Values estimated by a neural network for real and hypothetical materials (not first-principles results):

ZnFeSn2O6 (P42/nmc) was studied in ML-r2SCAN+U, where its effective mass of a hole (m*_h) equals 18.2 m0.
Within ML-r2SCAN with HSE06's shift, amorphous Zr14S65Si21 (remark: a learned potential made the glass; this method failed a lab check) is found to have an estimated Tauc bandgap E_g of 2.41 eV.
Within ML-r2SCAN+rVV10, ZnAs(010) with an Ag5SbS4(010) overlayer (remark: this method failed a lab check) is found to have a work of interfacial separation of 0.75 J m-2.
a film of Ni2B on ZnS(110) was studied in ML-r²SCAN, where its energy per unit interface area equals 1.67 J m-2.
WSr3N4(111) (Pbca, No. 61) was studied in ML-r²SCAN, where its surface energy γ equals 0.86 J m-2.
OsMo4Ga9O23 (P31m, No. 157) was studied in ML-r2SCAN+U+rVV10 and HSE06, where its electronic contribution to the dielectric constant equals 4.71.
Within ML-r²SCAN, La6Co3Ag (P-3m1) is found to have a ΔE_f of 0.01 eV per atom.
Magnesium-site indium (In_Mg) in CdMg5S6 (C2/m, No. 12) (in the growth regime where the defect forms most readily) was studied in ML-r2SCAN with HSE06 band edges (remark: further charges may be stable), where its formation energy (E_F = E_g/2) equals 0.10 eV.
Within ML-r2SCAN+rVV10, P4/mmm TaRu(101) on F-43m BeS(111)B (remark: this method failed a lab check) is found to have a work of interfacial separation of 2.11 J m-2.
Within ML-r2SCAN and r2SCAN+rVV10, Sr2TePb4O2F6 (Ibam) is found to have an electronic contribution to the dielectric constant of 4.69.
Within ML-r²SCAN, InPd4Sc5(101) (P4/mmm, No. 123) is found to have a work function φ of 3.45 eV.
Within ML-HSE06, CrAl2O6(101) (Pnnm, No. 58) (from the bulk band edges) is found to have an ionization potential of 8.68 eV.